At the ML-r2SCAN+rVV10 shifted to the HSE06 gap level, Rb2ZrCl4F2 (space group C2/m, #12) shows a maximum theoretical PV efficiency for a 0.5-micrometer-thick absorber (direct absorption only) of 0.0 %.

According to ML-r2SCAN+U shifted to the HSE06 gap, Co2(SeO3)F2 (space group P-1, #2) has a maximum theoretical PV efficiency for a 0.5-micrometer-thick absorber (direct absorption only) of 0.0 %.

According to ML-r2SCAN shifted to the HSE06 gap, Tl2Cd2Sn2O7 (space group P-3m1, #164) has a maximum theoretical PV efficiency for a 0.5-micrometer-thick absorber (direct absorption only) of 5.2 %.

At the ML-r2SCAN shifted to the HSE06 gap level, KC3TaO9 (space group P-6c2) shows a maximum theoretical PV efficiency for a 0.5-micrometer-thick absorber (direct absorption only) of 0.0 %.

At the ML-r2SCAN shifted to the HSE06 gap level, Ba3BCNCl2 (space group Pnma, #62) shows a maximum theoretical PV efficiency for a 0.5-micrometer-thick absorber (direct absorption only) of 8.6 %.

According to ML-r2SCAN+U shifted to the HSE06 gap, In3O4 (space group I4_1/amd, #141) has a maximum theoretical PV efficiency for a 0.5-micrometer-thick absorber (direct absorption only) of 11.1 %.

At the ML-r2SCAN shifted to the HSE06 gap level, Ca9In10Sn6Te15 (space group R-3, #148) shows a maximum theoretical PV efficiency for a 0.5-micrometer-thick absorber (direct absorption only) of 21.7 %.

At the ML-r2SCAN shifted to the HSE06 gap level, Rb2NaEuF6 (space group Fm-3m, #225) shows a maximum theoretical PV efficiency for a 0.5-micrometer-thick absorber (direct absorption only) of 0.1 %.

At the ML-r2SCAN shifted to the HSE06 gap level, LiCuSbO4 (space group I-4, #82) shows a maximum theoretical PV efficiency for a 0.5-micrometer-thick absorber (direct absorption only) of 0.8 %.

At the ML-r2SCAN+rVV10 shifted to the HSE06 gap level, Li4La3YSe8 (space group R-3m, #166) shows a maximum theoretical PV efficiency for a 0.5-micrometer-thick absorber (direct absorption only) of 3.2 %.

According to ML-r2SCAN+rVV10 shifted to the HSE06 gap, Ba8As3NBr4 (space group R-3m, #166) has a maximum theoretical PV efficiency for a 0.5-micrometer-thick absorber (direct absorption only) of 25.9 %.

According to ML-r2SCAN shifted to the HSE06 gap, Sr4Ce3O10 (space group I2_12_12_1, #24) has a maximum theoretical PV efficiency for a 0.5-micrometer-thick absorber (direct absorption only) of 0.0 %.

At the ML-r2SCAN shifted to the HSE06 gap level, BaZnCl2F2 (space group Cmc2_1, #36) shows a maximum theoretical PV efficiency for a 0.5-micrometer-thick absorber (direct absorption only) of 0.0 %.

According to ML-r2SCAN shifted to the HSE06 gap, TiVSiGeO8 (space group P-1, #2) has a maximum theoretical PV efficiency for a 0.5-micrometer-thick absorber (direct absorption only) of 3.0 %.

At the ML-r2SCAN+U shifted to the HSE06 gap level, ZnSiO3 (space group C2/c) shows a maximum theoretical PV efficiency for a 0.5-micrometer-thick absorber (direct absorption only) of 0.0 %.

According to ML-r2SCAN+rVV10 shifted to the HSE06 gap, Pb6SiO8 (space group F-43m) has a maximum theoretical PV efficiency for a 0.5-micrometer-thick absorber (direct absorption only) of 3.3 %.